ML estimates for materials that may not exist (not calculations).

We ran ML-r2SCAN meta-GGA on ZrB₂/GaP(001) and found that its interface energy is 1.36 J/m².
When Be₅Au/InAlP₂(001) is calculated with ML-r2SCAN meta-GGA, the interface energy is 0.74 J/m².
When ScSn2 on AlN(000-1) is calculated with ML-r2SCAN meta-GGA, the interface energy is 1.36 J/m².
When PtSn/ZnS(001) is calculated with ML-r2SCAN meta-GGA, the interface energy is 1.16 J/m².
When AuAl₂/α-Ga₂O₃(112̄0) is calculated with ML-r2SCAN meta-GGA, the interface energy is -3.09 J/m².
When PdSb₂/3C-SiC(110) is calculated with ML-r2SCAN meta-GGA, the interface energy is 2.27 J/m².
We ran ML-r2SCAN meta-GGA on Re₂P/Ge(111) and found that its interface energy is 1.37 J/m².
When NbSi2 on ZnTe(110) is calculated with ML-r2SCAN meta-GGA, the interface energy is 1.52 J/m².
When LaNi3 on O-terminated diamond(001) is calculated with ML-r2SCAN meta-GGA, the interface energy is -4.46 J/m².
When LaPd₅/4H-SiC(0001) is calculated with ML-r2SCAN meta-GGA, the interface energy is 0.74 J/m².
We ran ML-r2SCAN meta-GGA on VRh₃/Ga₂AsSb(001) and found that its interface energy is 0.36 J/m².
We ran ML-r2SCAN meta-GGA on OsB₂/GaN(101̄0) and found that its interface energy is 1.95 J/m².
We ran ML-r2SCAN meta-GGA on Pd₂B/Ge(110) and found that its interface energy is 0.29 J/m².
We ran ML-r2SCAN meta-GGA on Ru₂P/InGaAs₂(110) and found that its interface energy is 0.88 J/m².
When IrGa/Ge(001) is calculated with ML-r2SCAN meta-GGA, the interface energy is 0.61 J/m².
We ran ML-r2SCAN meta-GGA on Ca₅Au₂/c-BN(001) and found that its interface energy is 3.10 J/m².
We ran ML-r2SCAN meta-GGA on ErAs/AlP(110) and found that its interface energy is 0.91 J/m².
When MoN/CdSe(0001̄) is calculated with ML-r2SCAN meta-GGA, the interface energy is -2.33 J/m².
We ran ML-r2SCAN meta-GGA on Ga on N-terminated diamond(001) and found that its interface energy is 2.96 J/m².
We ran ML-r2SCAN meta-GGA on Ta₅Si₃/BAs(001) and found that its interface energy is 1.59 J/m².
When HfRh/GaN(0001̄) is calculated with ML-r2SCAN meta-GGA, the interface energy is 0.49 J/m².
When Sc₂Pt/O-terminated diamond(001) is calculated with ML-r2SCAN meta-GGA, the interface energy is -5.96 J/m².
We ran ML-r2SCAN meta-GGA on La₅Si₃/InP(110) and found that its interface energy is -1.49 J/m².
When IrSn2 on diamond(111) is calculated with ML-r2SCAN meta-GGA, the interface energy is 3.90 J/m².